Learned estimates of DFT results for materials that may not exist.

We ran ML-r²SCAN+rVV10 on monoclinic Ra<sub>2</sub>Ga<sub>2</sub>Bi<sub>2</sub>P (C2/m) and found that its bare plasma frequency ω<sub>pl</sub> is 3.31 eV.
We ran ML-r²SCAN+U on monoclinic Sm<sub>2</sub>MnTiO<sub>6</sub> (P2<sub>1</sub>/c) and found that its ΔE<sub>f</sub> is -3.39 eV/atom.
When tetragonal In<sub>2</sub>Ga<sub>4</sub>Te<sub>9</sub> (P4/m) is calculated with ML-r²SCAN, the optical dielectric constant is 9.3.
When Pt7Cu on BAs(001) is calculated with ML-r²SCAN with HSE06 band edges (remark: this method failed a lab check), the n-type Schottky barrier height is 1.33 eV.
We ran ML-r²SCAN on the (130) surface of Lu3PoSe2 (Immm) and found that its workfunction is 2.94 eV.
When the Co–Rh antisite pair in rhombohedral CoRh<sub>3</sub>As<sub>6</sub> (R-3) (charge: 0) is calculated with ML-r²SCAN, the ΔE for site exchange of a nearby atom pair is 0.32 eV.
We ran ML-r²SCAN+U on orthorhombic Li<sub>3</sub>Ca<sub>10</sub>Mn<sub>2</sub>O<sub>16</sub> (P222<sub>1</sub>) and found that its bulk elastic modulus is 112 GPa.
When the In<sub>0.25</sub>Al<sub>0.5625</sub>Ga<sub>0.1875</sub>As–GaAs heterointerface, strained to GaSb (001) is calculated with ML-HSE06 with spin–orbit coupling (remark: this method failed a lab check), the CBO (GaAs relative to In<sub>0.25</sub>Al<sub>0.5625</sub>Ga<sub>0.1875</sub>As) is -0.46 eV.
We ran ML-r²SCAN with HSE06 band edges on a F<sub>O</sub> center in orthorhombic Sc<sub>2</sub>ZrO<sub>5</sub> (Cmc2<sub>1</sub>) (defect formation energy minimized over growth conditions) (remark: further charges may be stable) and found that its formation energy for E<sub>F</sub> in the middle of the band gap is -1.15 eV.
When the ZnCdSe (Zn fraction 0.4375)–Cd<sub>0.25</sub>Mg<sub>0.75</sub>S<sub>0.375</sub>Se<sub>0.625</sub> heterointerface, strained to InP (001) is calculated with ML-HSE06 with spin–orbit coupling (remark: this method failed a lab check), the CBO (Cd<sub>0.25</sub>Mg<sub>0.75</sub>S<sub>0.375</sub>Se<sub>0.625</sub> relative to Zn<sub>0.4375</sub>Cd<sub>0.5625</sub>Se) is 0.64 eV.
When β-Ga2O3/β-AlIn0.25Ga0.75O3 on β-Al0.25Ga1.75O3(001) is calculated with an ML model of a dielectric-dependent hybrid with spin–orbit coupling (remark: this method failed a lab check), the VBO (β-Ga<sub>2</sub>O<sub>3</sub> relative to β-AlIn<sub>0.25</sub>Ga<sub>0.75</sub>O<sub>3</sub>) is 0.13 eV.
When hexagonal Mg<sub>3</sub>In<sub>2</sub>B<sub>2</sub> (P-6m2) is calculated with ML-r²SCAN, the estimated energy band gap is 0.00 eV.